Machine-learning estimates, not calculations

* orthorhombic scandium aluminate (100)/cubic strontium telluride (100) interface: ML-estimated r²SCAN+rVV10 work of separation per unit area 1.1 J/m2
* cubic Ni₃Ge (100)/CsCl-type SmRh (110) interface: ML-estimated r²SCAN+rVV10 work of separation per unit area 3.6 J/m2
* Ag(111) on MgTiO3(10−14) (ilmenite structure): ML-estimated r²SCAN+rVV10 (remark: this method failed a lab check: a work of adhesion's change between two substrates) interface separation energy 0.7 J/m2
* nickel (111) bonded to tantalum carbide (110): ML-estimated r²SCAN+rVV10 (remark: this method has passed no lab check, and failed one on pairs that react) interface separation energy 4.6 J/m2
* Sr(001) on RuSi(110) (caesium chloride structure): ML-estimated r²SCAN+rVV10 (remark: this method has passed no lab check, and failed one on pairs that react) interface separation energy 1.8 J/m2
* hexagonal tantalum disilicide (10-11)/orthorhombic TaNi₃ (010) interface: ML-estimated r²SCAN+rVV10 work of separation per unit area 5.3 J/m2
* rhombohedral ScAlCO (01-12)/tetragonal barium ditelluride (112) interface: ML-estimated r²SCAN+rVV10 work of separation per unit area 0.9 J/m2
* Pbcn V2C(110) on P63/mmc MgMoN2(0001): ML-estimated r²SCAN+rVV10 (remark: this method failed a lab check: work of separation) work of separation per unit area 2.5 J/m2
* CuZn (110) bonded to C49-structured titanium disilicide (010): ML-estimated r²SCAN+rVV10 (remark: this method has passed no lab check, and failed one on pairs that react) interface separation energy 3.3 J/m2
* orthorhombic Pd₃S (001)/cubic TiRu (110) interface: ML-estimated r²SCAN+rVV10 work of separation per unit area 3.5 J/m2
* Cmcm CrB(111) on Pm-3m SrTiO3(110): ML-estimated r²SCAN+rVV10 (remark: this method failed a lab check: work of separation) work of separation per unit area 1.4 J/m2
* cubic hafnium nitride (100)/CsCl-type thorium monotelluride (110) interface: ML-estimated r²SCAN+rVV10 work of separation per unit area 1.5 J/m2
* trigonal MgBe₂N₂ (0001)/cubic gallium arsenide (111)A interface: ML-estimated r²SCAN+rVV10 work of separation per unit area 0.5 J/m2
* trigonal Ti₃O (10-10)/MAX-phase Ti₂AlN (0001) interface: ML-estimated r²SCAN+rVV10 work of separation per unit area 3.6 J/m2
* I41md TaP(001) on Pm-3m Fe4N(110): ML-estimated r²SCAN+rVV10 work of separation per unit area 4.2 J/m2
* fluorite-type nickel disilicide (111)/α-Pt₂Si (101) interface: ML-estimated r²SCAN+rVV10 work of separation per unit area 2.5 J/m2
* tetragonal barium molybdate (001)/rhombohedral sodium yttrium sulfide (10-14) interface: ML-estimated r²SCAN+rVV10 work of separation per unit area 0.9 J/m2
* Pm-3m TiIr3(111) on R-3 La4Ti3O12(01-12): ML-estimated r²SCAN+rVV10 (remark: this method failed a lab check: work of separation) work of separation per unit area 1.8 J/m2
* molybdenum (110) bonded to nickel germanide (111): ML-estimated r²SCAN+rVV10 (remark: this method has passed no lab check, and failed one on pairs that react) interface separation energy 4.1 J/m2
* Pm-3m LaMg(110) on F-43m ZnSe(110): ML-estimated r²SCAN+rVV10 (remark: this method failed a lab check: work of separation) work of separation per unit area 1.7 J/m2
* Fm-3m Ag(100) on P63/mcm Hf5Al3N(10-10): ML-estimated r²SCAN+rVV10 work of separation per unit area 2.6 J/m2
* L21 Co₂MnAl (111)/CsCl-type YbIn (111) interface: ML-estimated r²SCAN+rVV10 work of separation per unit area 3 J/m2
* L12 trinickel silicide (110)/cubic V₃Ge (110) interface: ML-estimated r²SCAN+rVV10 work of separation per unit area 6.3 J/m2
* tetragonal AgLaOS (001)/tetragonal strontium disulfide (001) interface: ML-estimated r²SCAN+rVV10 work of separation per unit area 1.1 J/m2